Calculated results with some random noise added

Calculations on a complex of B on the Si site and a missing Si atom in SiGe, ordered as zinc blende (the real alloy is random) with approximate HSE06 (remark: B_Si–v_Si(+1) can rearrange into a lower defect; B_Si–v_Si can rearrange into a lower defect) yield a ε(+1/0) referenced to the valence band edge of 0.15 eV.
Calculations on a vacant Te site in the first coordination shell of the Cl-on-Te substitution in ZnTe [F-43m] with approximate HSE06 (remark: the host may rearrange around Cl_Te–v_Te(+1)) yield a ε(+3/+1) above the valence band maximum of 0.75 eV.